Approximate values: calculated results with some random noise added.

Based on approximate r2SCAN, the upper limit on E$_{mig}$ for 3D diffusion for migration of the gallium interstitial in α-quartz germanium dioxide (P3$_1$21, q=+1) (remark: The lowest form's or the saddle's largest moves, in the smaller cell and then in HSE06, add up to over 0.8 Å, so HSE06's value is less sure) is estimated at about 1.69 eV.
Result for a-ZrO$_2$ covered by BaCo (remark: a learned potential made the glass), approximate r2SCAN level, unrelaxed work of separation: 2.05 J/m^2.
Approximate PBE0 acceptor ionization energy (0/-1) for the oxygen–vacancy complex (O$_{N}$–V$_{N}$) in aluminum nitride: about 5.08 eV.
[approximate HSE06] The (+2/+1) charge transition level below the CBM for the silicon–vacancy complex (Si$_{B}$–V$_{N}$) in c-boron nitride is about 2.45 eV.
Note that the approximate HSE06 (+2/0) charge transition level below the CBM for the indium–strontium complex (In$_{Hf}$–Sr$_{Hf}$) in monoclinic hafnium oxide (P2$_1$/c) (remark: the host may rearrange around In_Hf–Sr_Hf(+2); the host may rearrange around In_Hf–Sr_Hf(0)) is 4.69 eV.
The value we adopt for the approximate r²SCAN+rVV10 with HSE06 band edges valence band offset (In$_2$O$_3$ relative to La$_2$SiO$_5$) of Ia-3 In2O3(100) on P21/c La2SiO5(100) is about 0.36 eV.
System: migration of the beryllium interstitial in rutile titanium dioxide (P4$_2$/mnm, q=+2); functional: approximate r2SCAN; migration barrier height along [0 0 1]: about 0.67 eV.
Question: For migration of the beryllium interstitial in aluminum nitride (q=+2) (remark: The lowest form's or the saddle's largest moves, in the smaller cell and then in HSE06, add up to over 0.8 Å, so HSE06's value is less sure), what is the upper limit on E$_{mig}$ for 3D diffusion in approximate r2SCAN? Answer: about 1.72 eV.
Within the approximate r²SCAN+rVV10 with HSE06 band edges approximation, the valence band offset (MoSi$_2$N$_4$ relative to WTe$_2$) for a WTe$_2$/MoSi$_2$N$_4$ heterobilayer (remark: this method failed a lab check: barrier for holes) takes the value -1.42 eV.
Result for the chlorine–hydrogen complex (Cl$_{O}$–H$_{i}$) in monoclinic zirconia (remark: at or just beyond a band edge in HSE06), approximate r2SCAN level, (-1/-2) charge transition level above the VBM: about 4.18 eV.
